Sb–Se–S glass (33 at.% Sb, 49 at.% Se and 18 at.% S) by ML-HSE (remark: a learned potential made the glass) → estimated gap without tail states 1.55 eV
Al$_2$Cr$_3$Cd$_5$S$_5$F$_{25}$ (C2/c) by ML-r2SCAN+U and HSE06 → total (electronic + ionic) dielectric constant 6.7
Cs$_6$Li$_2$TaSn$_2$SeO$_{13}$ (P-1) by ML-r²SCAN → formation energy per atom -1.86 eV/atom
KTaO3/LaScO3 on KNbO3(001) by an ML model of a dielectric-dependent hybrid + SOC (remark: this method failed a lab check) → conduction band step from KTaO$_3$ to LaScO$_3$ 2.59 eV